ML estimates for real and hypothetical materials (not simulated directly).

Formula; Symmetry; Method; Refractive index along the c axis at 589 nm
orthorhombic Ti2LaCsO6; C2221; ML-r2SCAN shifted to the HSE06 gap; 2.15
hexagonal MnYO3; P63cm; ML-r2SCAN+U shifted to the HSE06 gap; 2.19
tetragonal InCa3N3; P4/mmm; ML-r2SCAN shifted to the HSE06 gap; 2.89
tetragonal ReNaCsH9; P-421m; ML-r2SCAN shifted to the HSE06 gap; 1.78